Output of a DFT surrogate.

Within ML-r2SCAN+rVV10, a TiN (001)/ZrSi2 (111) stack (remark: this method failed a lab check) is found to have a work of separation of 1.41 J/m².
monoclinic NdTa3O9 (space group P2_1/m) was studied in ML-r2SCAN+rVV10, where its hole mass equals 3.2 m0.
a-In0.87Sb0.13 was studied in ML-r2SCAN with HSE06's shift (remark: a learned potential made the glass; this method failed a lab check), where its estimated Tauc gap energy ET equals 0.78 eV.
a trigonal MnNi3Ge2(0001) slab (space group P-3m1) was studied in ML-DFT (r2SCAN), where its work function equals 4.40 eV.
glassy silicon aluminum titanium oxynitride (Al/(Si+Al+Ti) = 0.32, Ti/(Si+Al+Ti) = 0.12, N/(N+O) = 0.39) was studied in ML-hybrid DFT (HSE06) (remark: a learned potential made the glass), where its estimated Eg (with band tails) equals 3.14 eV.
monoclinic Hf8AlIn7Ag8Se24 (space group P2_1/m) was studied in ML-r2SCAN+rVV10, where its electron effective mass m* equals 0.73 m0.
Within ML-r2SCAN+rVV10, monoclinic Ga2Ag2Pb3Se3S7 (space group P2_1) is found to have a Tr(κL)/3 of the isotopically pure material at 300 K (BTE, r2SCAN functional) of 0.40 W/m·K.
a monoclinic CuGaGe2As4(010) slab (space group Pc) was studied in ML-DFT (r2SCAN), where its ionization potential equals 4.87 eV.
ZnSe (001) contacted by YGe was studied in ML-DFT (r2SCAN), where its interface energy equals -1.12 J/m².
the CuS2 (100)/cubic GeTe (111) interface was studied in ML-r2SCAN+rVV10 with HSE06 band edges (remark: this method failed a lab check), where its n-type Schottky barrier equals 0.60 eV.
a tetragonal YCr2CP2(112) slab (space group P4/mmm) was studied in an ML model of the study of adsorption in HSE06+D4 (starting from r2SCAN's structures), where its E_ads(N) from HSE06+D4 equals -0.91 eV.
In0.4375Ga0.5625As0.3125P0.6875/AlAs0.3125P0.5Sb0.1875 on AlAs(001) was studied in ML-HSE06 + spin-orbit coupling (remark: this method failed a lab check), where its valence band offset of In0.4375Ga0.5625As0.3125P0.6875 with respect to AlAs0.3125P0.5Sb0.1875 equals 0.11 eV.